# Learned estimates of DFT results for known or invented materials

1. BrCdCl in Pnma, no. 62: ML-r2SCAN and r2SCAN+rVV10 high-frequency dielectric constant ε_∞ 3.71
2. SbSn2 in R-3m, no. 166, V_Sb migration, path: the easiest: ML-r2SCAN on a learned potential's paths E_mig 0.86 eV
3. Cd2Na14O9 in P-3, no. 147, C replacing O: ML-DD-RSH-CAM (remark: further charges may be stable) (+/0) thermodynamic transition level above the valence band edge 3.73 eV
4. Zn2Sn5PdO12 in P21/c: ML-r2SCANh static dielectric constant κ 12.7
5. stack of two Zr2AsTe2 monolayers: ML-r2SCAN+rVV10 (remark: this method failed a lab check) work of adhesion 0.359 J m-2
6. Ba2HfMg3 in P4/mmm, no. 123: ML-r²SCAN Drude plasma frequency 2.93 eV
7. amorphous silicon strontium oxynitride (Si0.86Sr0.14O0.949N0.607): an ML model of a learned potential density 2.92 g/cc
8. AuBa2Rh in P63/mmc, no. 194: ML-vdW-DF3-opt2 estimated bandgap 0.00 eV
9. rubidium cadmium tribromide in Pnma, no. 62, Rb vacancy: ML-r2SCAN+rVV10 with HSE06 band edges (remark: further charges may be stable) (0/-) thermodynamic transition level above the valence band edge 1.09 eV
10. amorphous Si28Ge13Sb8S30Te21: ML-r2SCAN+D3 (remark: a learned potential made the glass) estimated bandgap without tail states 1.55 eV
11. amorphous Si0.6Sc0.4O1.8 on SiGe3: ML-r2SCAN with hybrid band edges (remark: a learned potential made the glass; this method failed a lab check) electron barrier from SiGe3 into Si0.6Sc0.4O1.8 3.22 eV
12. amorphous Ga-In-O (cation ratio Ga:In = 90:10): ML-r²SCAN (remark: a learned potential made the glass) dielectric constant κ (static) 11.7
13. gallium orthotantalate in P2/c, no. 13, Mo replacing Ta: ML-r2SCAN with HSE06 band edges (remark: further charges may be stable) (0/-) thermodynamic transition level above the valence band edge 3.95 eV
14. LuB2/3C-SiC (001) contact: ML-r²SCAN specific interfacial energy 2.40 J m-2
15. Li2Se13Zr6 in P1, no. 1: ML-r2SCANh high-frequency dielectric constant ε_∞ 8.5
16. Cu9IrLiO19RhZr3 in I4mm, no. 107: ML-r²SCAN E_form -1.52 eV per atom
17. CsCuO2 in Cmcm, no. 63: ML-r²SCAN hole effective mass 3.02 m0
18. melilite-type Ba2Ge2MgO7, N replacing O: ML-HSE06 (remark: further charges may be stable) (0/-) thermodynamic transition level above the valence band edge 2.44 eV
19. AgCs2CuH4 in Fddd, no. 70: ML-r²SCAN estimated bandgap 1.92 eV
20. C2Hf8O in C2/m, no. 12: ML-r²SCAN Drude plasma frequency 2.55 eV
21. F8Sn2Zr in C2/m, no. 12: ML-r2SCAN+rVV10 m_e* 2.03 m0
22. HgC10N2H8Br2 in Cmmm: ML-r2SCAN+rVV10 m_e* 2.36 m0
23. Ti-ended CaTiO3 (010) covered by NiAl (110): ML-r2SCAN+rVV10 with HSE06 band edges n-type Schottky barrier 0.34 eV
24. F12Mg3OTe2 in Ibam, no. 72: ML-r²SCAN compression modulus 50.7 GPa
25. Te-doped Pt at 650 K: ML-r²SCAN Gibbs free energy of grain boundary segregation -0.74 eV
26. Al6Ge2Ru in P-62m, no. 189: ML-r²SCAN estimated bandgap 0.00 eV
27. BiCO2 in R-3m, N on O's site: ML-HSE06 (remark: further charges may be stable) (0/-) thermodynamic transition level above the valence band edge 0.38 eV
28. Ir3Au electrode on a-Al2O3: ML-r²SCAN (remark: a learned potential made the glass; this method failed a lab check) WF_eff 4.95 eV
29. LaMg4Sn2 in P42/mnm, no. 136: ML-r2SCAN+rVV10 estimated bandgap 0.00 eV
30. ScSi2Zr in R-3m, no. 166: ML-r²SCAN electron-phonon resistivity at 300 K 19.7 uOhm cm
31. F6GaSb in Fm-3m, no. 225: ML-HSE06 estimated bandgap 4.87 eV
32. ammonium bromide in P-43m, no. 215: ML-r2SCAN+rVV10 hole effective mass 2.34 m0